* La6Ti2Fe8Si5Ge4 in Immm: ML-r2SCAN meta-GGA B 84 GPa
* La2AsP in P4/mmm: ML-r2SCAN meta-GGA B 73 GPa
* SrIrAuGa2 in P4/nmm: ML-r2SCAN meta-GGA B 98 GPa
* BaCu2Au3 in P6/mmm, #191: ML-r2SCAN meta-GGA B 92 GPa
* Ba2HNbO6 in Fm-3m: ML-r2SCAN+U B 120 GPa
* Ba2Pt4Ga3Ge in P-42m, #111: ML-r2SCAN meta-GGA B 92 GPa
* ZnInTiF6 in C2/c, #15: ML-r2SCAN+U B 34 GPa
* TaMnPd6 in P4/mmm: ML-r2SCAN meta-GGA B 189 GPa